Estimates from a network trained on simulations for real and hypothetical materials:

amorphous Al47Si42La11 oxide / an ML model of a learned potential / density: 3.01 g/cm³
beryllium tin oxide (Be5SnO6) (C2/m), beryllium interstitial (Be_i) / ML-HSE06 (remark: further charges may be stable) / charge-state transition level (+/0) referenced to the VBM: 2.95 eV